Calculated results with some random noise added

| Crystal | Space group | Case | Functional | E_bind for neutral defects (positive means attraction) [eV] |
|---|---|---|---|---|
| Hf1 O2 | Pca21 | aluminum–vacancy complex (AlHf–VO) | approximate HSE06 hybrid DFT | 3.71 |